Machine-learning estimates for possibly hypothetical materials (not first-principles results).

compound; space group; system; method; predicted surface gap [eV]
RuNiF₆; P1̄, #2; (111) slab; ML-r2SCAN; 0.22
CaPdO3; C2221; (110) surface; ML-r2SCAN; 0.52
WCuO₄; P1̄, #2; (001) slab; ML-r2SCAN; 0.98
VLuO₄; C2/c, #15; (010) slab; ML-r2SCAN; 3.09
TcIn₁₄MgO₂₄; P1̄, #2; (211) slab; ML-r2SCAN; 0.74
ordered In₀.₂₅Al₀.₇₅As; P4̄3m, #215; (100) slab; ML-r²SCAN+rVV10; 1.52
GaCd₂CuTe₄; I4̄2m, #121; (001) slab; ML-r²SCAN+rVV10; 0.76
CaLuAl3O7; P21; (10-1) surface; ML-r2SCAN; 3.82